Estimates, from a fitted model

# ML-estimated enthalpy of formation [eV/at.]; ML-estimated volume per atom [Å³]
tetragonal Np2S5 [P42/nmc, #137] is -1.54 21
ThTi2Se6 is -1.42 24
Np2O3 is -3.44 14.8
BaAcCl5 is -2.89 29
Th2O3 is -3.73 15.9
PuMnO3 is -2.87 11.9
hexagonal Tm2Y0.3Th0.7 [P63/mmc, #194] is -0.09 31
Na4US5 is -1.47 23